Surrogate-model predictions for known or invented materials.

ML-HSE06+SOC run on GaN/In0.1875Al0.25Ga0.5625N heterojunction, coherently strained to (0001)-oriented Al0.25Ga0.75N (remark: this method failed a lab check) finished: valence band discontinuity ΔE_v (positive if higher in GaN) = -0.04 eV
ML-HSE06+SOC run on Ga0.625In0.375As/In0.125Ga0.875As0.6875P0.3125 heterojunction, coherently strained to (001)-oriented AlAs0.375P0.625 (remark: this method failed a lab check) finished: valence band discontinuity ΔE_v (positive if higher in In0.375Ga0.625As) = 0.29 eV
ML-HSE06+SOC run on GaN/In0.0625Al0.3125Ga0.625N on Cd0.125Zn0.875O(0001) (remark: this method failed a lab check) finished: valence band discontinuity ΔE_v (positive if higher in GaN) = 0.15 eV
ML-HSE06+SOC run on GaSb0.125As0.875/In0.25Al0.5625Ga0.1875As0.75P0.25 heterojunction, coherently strained to (001)-oriented GaAs (remark: this method failed a lab check) finished: valence band discontinuity ΔE_v (positive if higher in GaAs0.875Sb0.125) = 0.58 eV
ML-HSE06+SOC run on In0.25Al0.1875Ga0.5625As/GaP0.0625As0.9375 heterojunction, coherently strained to (001)-oriented GaAs (remark: this method failed a lab check) finished: valence band discontinuity ΔE_v (positive if higher in In0.25Al0.1875Ga0.5625As) = 0.02 eV
ML-HSE06+SOC run on InSb0.125As0.875/MgTe0.5Se0.5 heterojunction, coherently strained to (001)-oriented InP (remark: this method failed a lab check) finished: valence band discontinuity ΔE_v (positive if higher in InAs0.875Sb0.125) = 1.14 eV
ML-HSE06+SOC run on Ga0.75In0.25As/MgTe0.0625Se0.9375 heterojunction, coherently strained to (001)-oriented InP (remark: this method failed a lab check) finished: valence band discontinuity ΔE_v (positive if higher in In0.25Ga0.75As) = 1.56 eV
ML-HSE06+SOC run on Hg0.0625Zn0.9375Se0.5Te0.5/In0.25Al0.75As0.3125Sb0.6875 heterojunction, coherently strained to (001)-oriented In0.9375Ga0.0625As (remark: this method failed a lab check) finished: valence band discontinuity ΔE_v (positive if higher in Hg0.0625Zn0.9375Se0.5Te0.5) = -0.50 eV
ML-HSE06+SOC run on AlSb0.125As0.875/AlAs heterojunction, coherently strained to (001)-oriented GaP (remark: this method failed a lab check) finished: valence band discontinuity ΔE_v (positive if higher in AlAs0.875Sb0.125) = 0.33 eV
ML-HSE06+SOC run on AlP/GaP0.625As0.375 heterojunction, coherently strained to (001)-oriented In0.875Al0.125P (remark: this method failed a lab check) finished: valence band discontinuity ΔE_v (positive if higher in AlP) = -0.67 eV
ML-HSE06+SOC run on ZnSe/In0.25Al0.75As0.5P0.5 heterojunction, coherently strained to (001)-oriented AlAs0.5P0.5 (remark: this method failed a lab check) finished: valence band discontinuity ΔE_v (positive if higher in ZnSe) = -0.36 eV
ML-HSE06+SOC run on Sn0.09375Ge0.90625/Si heterojunction, coherently strained to (110)-oriented GaAs (remark: this method failed a lab check) finished: valence band discontinuity ΔE_v (positive if higher in Ge0.90625Sn0.09375) = 0.81 eV
ML-HSE06+SOC run on InP/Ga0.5625Al0.4375As heterojunction, coherently strained to (001)-oriented InP (remark: this method failed a lab check) finished: valence band discontinuity ΔE_v (positive if higher in InP) = -0.38 eV
ML-HSE06+SOC run on Al0.625Ga0.375As/Al0.4375Ga0.5625As on GaAs(001) (remark: this method failed a lab check) finished: valence band discontinuity ΔE_v (positive if higher in Al0.625Ga0.375As) = -0.11 eV
ML-HSE06+SOC run on Si/Ge0.90625Sn0.09375 on Ge(110) (remark: this method failed a lab check) finished: valence band discontinuity ΔE_v (positive if higher in Si) = -0.80 eV
ML-HSE06+SOC run on Si0.3125Ge0.6875/Si0.53125Ge0.46875 on Si0.25Ge0.75(001) (remark: this method failed a lab check) finished: valence band discontinuity ΔE_v (positive if higher in Si0.3125Ge0.6875) = 0.13 eV